Task: estimate the ML-r2SCAN+rVV10 with HSE06 band edges result for the BaF2 (111) (Fm-3m)/Mg3Sb2 (0001) (P-3m1) heterojunction.
Answer: hole barrier from BaF2 into Mg3Sb2 -6.59 eV